1. LaS(100)/bcc W(100): ML-r2SCAN+rVV10 (remark: this method failed a lab check) work per unit area to separate the interface into two free surfaces 2.37 J/m²
2. non-crystalline Al33.5In11.2O32.1N23.2: ML-r2SCAN+rVV10 (remark: a learned potential made the glass) energy of formation -2.05 eV per atom
3. non-crystalline Ti-As-S (30 at.% As and 5 at.% S, balance Ti): ML-r2SCAN+rVV10 (remark: a learned potential made the glass) energy of formation -0.82 eV per atom
4. Y4Ni6Sn5Ge5 (space group P6mm): ML-DFT-r2SCAN free-carrier plasma frequency 2.54 eV